Learned estimates of DFT results for materials that may not exist (not calculations):

[ML-r2SCAN+rVV10] Ag2Nb4O11 (space group No. 167), (10-14) facet: valence band maximum below the vacuum level = 6.6 eV
[ML-r2SCAN+rVV10] Ag2In2Te3S (space group No. 5), (20-1) facet: valence band maximum below the vacuum level = 5.5 eV
[ML-r2SCAN] PbHf2O5 (space group No. 59), (001) facet: valence band maximum below the vacuum level = 5.0 eV
[ML-r2SCAN] TlNb2PS10 (space group No. 7), (102) facet: valence band maximum below the vacuum level = 5.3 eV
[ML-r2SCAN] Cd2SnSe4 (space group No. 122), (110) facet: valence band maximum below the vacuum level = 6.1 eV
[ML-r2SCAN] Sr3PbCl8 (space group No. 2), (2-11) facet: valence band maximum below the vacuum level = 7.2 eV
[ML-r2SCAN] K2HfO2F2 (space group No. 139), (001) facet: valence band maximum below the vacuum level = 3.6 eV
[ML-r2SCAN] lead sulfide (space group No. 225), (100) facet: valence band maximum below the vacuum level = 4.5 eV
[ML-r2SCAN] Gd8Al7BiO24 (space group No. 2), (02-3) facet: valence band maximum below the vacuum level = 6.0 eV
[ML-r2SCAN] Y2Mo3Se12 (space group Pbcn), (100) surface: valence band maximum below the vacuum level = 5.8 eV
[ML-r2SCAN] Ba3MgO4 (space group Cmmm), (201) surface: valence band maximum below the vacuum level = 3.0 eV
[ML-r2SCAN+rVV10] Cs5IF4 (space group No. 12), (100) facet: valence band maximum below the vacuum level = 4.3 eV
[ML-r2SCAN+rVV10] Rb5Si2Se5 (space group No. 2), (110) facet: valence band maximum below the vacuum level = 3.3 eV
[ML-r2SCAN] KCuZnTe2 (space group No. 62), (100) facet: valence band maximum below the vacuum level = 3.2 eV
[ML-r2SCAN+rVV10] RbSrAsS3 (space group P21/c), (100) surface: valence band maximum below the vacuum level = 4.5 eV
[ML-r2SCAN+rVV10] RbCuTeS3 (space group No. 61), (111) facet: valence band maximum below the vacuum level = 4.2 eV
[ML-r2SCAN] YMgAlTiO6 (space group No. 14), (100) facet: valence band maximum below the vacuum level = 6.6 eV
[ML-r2SCAN] MnTe6O13 (space group No. 148), (11-20) facet: valence band maximum below the vacuum level = 5.0 eV
[ML-r2SCAN] Al2GeO4 (space group No. 227), (100) facet: valence band maximum below the vacuum level = 5.4 eV
[ML-r2SCAN] Rb6MoO6 (space group No. 148), (10-11) facet: valence band maximum below the vacuum level = 2.2 eV
[ML-r2SCAN+U] Ca2AlMoO6 (space group No. 14), (011) facet: valence band maximum below the vacuum level = 3.7 eV
[ML-r2SCAN] RbInHfO4 (space group No. 6), (110) facet: valence band maximum below the vacuum level = 5.0 eV
[ML-r2SCAN+rVV10] inverse perovskite Ba3GeO (space group No. 62), (100) facet: valence band maximum below the vacuum level = 1.7 eV
[ML-r2SCAN] LaBiPdS5 (space group No. 7), (010) facet: valence band maximum below the vacuum level = 5.5 eV